Surrogate-model predictions

wurtzite GaN [P63mc], Li_Ga-V_Ga pair; ML-estimated HSE06; energy released by the reaction Li_Ga(-2) + v_Ga(0) → Li_Ga–v_Ga(-2) 0.45 eV
alpha-quartz SiO2 [P3221], vacancy of Si next to interstitial Na; ML-HSE06; complex binding energy with E_F at mid-gap 3.18 eV
SiGe, ordered as zinc blende (the real alloy is random), Ge vacancy beside Mg in place of one Ge atom; ML-estimated HSE06; pair binding energy at total charge 0 1.47 eV
bixbyite In2O3, K at an interstitial site as a nearest neighbour of one Hf atom in place of a host In atom; estimated HSE06; binding energy when E_F lies at mid-gap -0.29 eV